Approximate values from a learned model (not simulated directly)

Zn3CrNi16Ir7 [C2/m, no. 12]
functional: ML-r2SCAN meta-GGA
maximum integrated spin magnetization within an atomic sphere: 1.96 μB

ZnSb2Ir2Pd4Pt11 [Cmc21]
functional: ML-r2SCAN meta-GGA
maximum integrated spin magnetization within an atomic sphere: 0.37 μB

Ti4CoSi2 [I4/mcm]
functional: ML-r2SCAN meta-GGA
maximum integrated spin magnetization within an atomic sphere: 0.91 μB

Te3H7CoPO7 [P212121, no. 19]
functional: ML-r²SCAN+U+rVV10
maximum integrated spin magnetization within an atomic sphere: 2.62 μB

CaNi2As2 [I4/mmm, no. 139]
functional: ML-r2SCAN meta-GGA
maximum integrated spin magnetization within an atomic sphere: 0.43 μB

Gd4Si2I3 [Pnma, no. 62]
functional: ML-r2SCAN meta-GGA
maximum integrated spin magnetization within an atomic sphere: 7.11 μB

Sc9Ru6Te2 [P4mm, no. 99]
functional: ML-r2SCAN meta-GGA
maximum integrated spin magnetization within an atomic sphere: 0.28 μB

CrTiCuAu [Imm2, no. 44]
functional: ML-r2SCAN meta-GGA
maximum integrated spin magnetization within an atomic sphere: 3.09 μB